These calculated values have been blurred a little, so none is exact.

Note that the approximate DFT-HSE06 transition level above valence band (+1/0) for a complex of fluorine replacing oxygen and magnesium replacing aluminum in α-Al2O3 is about 0.24 eV.
The approximate DFT-HSE06 functional places the transition level above valence band (-1/-2) for a complex of zirconium replacing aluminum and zirconium replacing aluminum in wurtzite AlN (P63mc) at 5.62 eV.
The entry for a complex of magnesium replacing boron and a vacancy on the nitrogen sublattice in BN (F-43m) records the approximate PBE0 transition level above valence band (+1/0) as about 1.23 eV.
This section concerns a vacancy of Si next to interstitial H in β-Si3N4 (P63/m) (remark: the host may rearrange around v_Si–H_i(+1); the host may rearrange around v_Si–H_i(0)), whose transition level above valence band (+1/0) in approximate DFT-HSE06 is 0.20 eV.
For a complex of nitrogen at a substitutional site and an interstitial oxygen atom in Ge-I, we find the approximate DFT-r2SCAN transition level above valence band (+1/0) to be -0.3 eV.
For a complex of nitrogen replacing oxygen and scandium replacing hafnium in HfO2 (Pca21), the transition level above valence band (+2/+1) at the approximate PBE0 level of theory is 1.62 eV.
For indium at a substitutional site in diamond cubic Si, the approximate DFT-HSE06 transition level above valence band (0/-1) is 0.51 eV.
The approximate DFT-r2SCAN functional places the transition level above valence band (-1/-2) for a complex of lithium replacing zinc and a zinc antisite on the gallium site in InGaZnO4 (P2/m, an ordered alloy) at about 0.31 eV.
For a system consisting of a complex of lithium replacing gallium and nitrogen replacing oxygen in monoclinic Ga2O3, the approximate PBE0 transition level above valence band (0/-2) is 2.90 eV.
Within approximate DFT-HSE06, the transition level above valence band (-1/-2) for a complex of beryllium replacing gallium and magnesium replacing gallium in wurtzite GaN (P63mc) comes to 0.72 eV.
Turning to a complex of carbon replacing boron and silicon replacing boron in c-BN, the approximate PBE0 transition level above valence band (+2/0) amounts to about 4.75 eV.
